| Compound | Space group | System | Functional | Remark | Result |
|---|---|---|---|---|---|
| a-Nd0.7Ta0.3O1.8 on a Si substrate | - | - | ML-r2SCAN with hybrid band edges | a learned potential made the glass; this method failed a lab check; 4f levels left out | electron barrier height 1.68 eV |
| P2S3 | P-1 | - | ML-HSE06 | - | predicted energy gap 3.00 eV |
| MoTiAs2 | P-3m1 | neutral V_Mo, under molybdenum-rich conditions | ML-r2SCAN | - | E_f 1.20 eV |
| FeHg3Zn8Ge4O16 | Imm2 | (011) slab | ML-r2SCAN | - | E_surf 0.62 J/m2 |